Estimated by a model fitted to DFT

{"formula": "film of FeNi3(111) [Pm-3m] on LuPd(111) [Pm-3m]", "xc": "ML-predicted r2SCAN+rVV10", "separation work [J m-2]": 3.4}
{"formula": "film of RuSi(110) [P2_13] on LaAlO3(110) [Pm-3m]", "xc": "ML-predicted r2SCAN+rVV10", "separation work [J m-2]": 1.5}
{"formula": "film of ThP(100) [Fm-3m] on SnO(001) [P4/nmm]", "xc": "ML-predicted r2SCAN+rVV10", "remark": "this method failed a lab check: work of separation", "separation work [J m-2]": 0.7}
{"formula": "P-4m2 AlInAs2(001) [zincblende (100)] on P4/nmm SrTiN2(001)", "xc": "ML-predicted r2SCAN+rVV10", "separation work [J m-2]": 0.9}
{"formula": "P42/mnm V8N(100) on C2/m NbAs2(10-1)", "xc": "ML-predicted r2SCAN+rVV10", "separation work [J m-2]": 3.4}
{"formula": "Ir(001) on InTaO4(010) (wolframite structure)", "xc": "ML-predicted r2SCAN+rVV10", "remark": "this method failed a lab check: a work of adhesion's change between two substrates", "ideal work of separation (W_sep) [J m-2]": 1.7}
{"formula": "film of YbIn(110) [Pm-3m] on TaP(001) [I4_1md]", "xc": "ML-predicted r2SCAN+rVV10", "separation work [J m-2]": 3.1}
{"formula": "film of MnSb(10-10) [P6_3/mmc] on Nb2Se(001) [C2/m]", "xc": "ML-predicted r2SCAN+rVV10", "separation work [J m-2]": 1}
{"formula": "film of ZrH2(101) [I4/mmm] on Ba4As2O(101) [I4/mmm]", "xc": "ML-predicted r2SCAN+rVV10", "remark": "this method failed a lab check: work of separation", "separation work [J m-2]": 0.8}
{"formula": "film of Mo3Si(111) [Pm-3n] on Si(111) [Fd-3m]", "xc": "ML-predicted r2SCAN+rVV10", "remark": "this method failed a lab check: work of separation", "separation work [J m-2]": 4.3}
{"formula": "film of ThTe(111) [Pm-3m] on PtIn2(111) [Fm-3m]", "xc": "ML-predicted r2SCAN+rVV10", "separation work [J m-2]": 2.2}
{"formula": "film of VFeSb(110) [F-43m] on Sb2Se3(101) [Pnma]", "xc": "ML-predicted r2SCAN+rVV10", "separation work [J m-2]": 1.8}
{"formula": "film of Co(100) [Fm-3m] on Pd4Se(001) [P-42_1c]", "xc": "ML-predicted r2SCAN+rVV10", "separation work [J m-2]": 3.4}
{"formula": "film of MoGe2(101) [Pnma] on AgCd2GaS4(110) [Pmn2_1]", "xc": "ML-predicted r2SCAN+rVV10", "remark": "this method failed a lab check: work of separation", "separation work [J m-2]": 1.3}
{"formula": "film of ZrMo2(111) [Fd-3m] on Hf2Ge(112) [I4/mcm]", "xc": "ML-predicted r2SCAN+rVV10", "separation work [J m-2]": 5.3}
{"formula": "P-62m TaN(10-10) on R-3 BiI3(0001)", "xc": "ML-predicted r2SCAN+rVV10", "remark": "this method failed a lab check: work of separation", "separation work [J m-2]": 1.3}